props['U2Tl1.8K0.2B11O25 (P1)']['ML-estimated volume per atom'] = '12.30 Å³ per atom'